Surrogate-model predictions for known or invented materials

Within ML-r2SCAN+rVV10, Rb₂Cu₂UTe₄ (C2/m, monoclinic) is found to have an estimated electronic band gap Eg with SOC included of 0.11 eV.
Within ML-r2SCAN, Zr4Pd4Ru5 (I4/m) is found to have an estimated electronic band gap Eg with SOC included of 0.00 eV.
YCr(GaO₃)₂ (R-3, rhombohedral) was studied in ML-HSE06, where its estimated electronic band gap Eg with SOC included equals 4.92 eV.
Within ML-HSE06, V₄CuGa₃ (P-4m2, tetragonal) is found to have an estimated electronic band gap Eg with SOC included of 0.07 eV.
CsRbTiSe2S (P21) was studied in ML-HSE06, where its estimated electronic band gap Eg with SOC included equals 2.17 eV.
Within ML-r2SCAN, In₃AuZn₈ (R3m, rhombohedral) is found to have an estimated electronic band gap Eg with SOC included of 0.00 eV.
Pt₂Y₂Fe (I4/mmm, tetragonal) was studied in ML-r2SCAN+rVV10, where its estimated electronic band gap Eg with SOC included equals 0.00 eV.
Pr₂Te₂O (Cmcm, orthorhombic) was studied in ML-GW (G₀W₀@r2SCAN) (remark: 4f levels left out), where its estimated electronic band gap Eg with SOC included equals 1.52 eV.
TaWMoCr (F-43m, cubic) was studied in ML-r2SCAN, where its estimated electronic band gap Eg with SOC included equals 0.00 eV.
Within ML-r2SCAN+rVV10, K3Ga2Sb3 (Cmcm) is found to have an estimated electronic band gap Eg with SOC included of 0.09 eV.
Sc₂InSbO₇ (Imma, orthorhombic) was studied in ML-HSE06, where its estimated electronic band gap Eg with SOC included equals 4.07 eV.
Cs₂BaOsO₆ (Fm-3m, cubic) was studied in ML-HSE06, where its estimated electronic band gap Eg with SOC included equals 2.17 eV.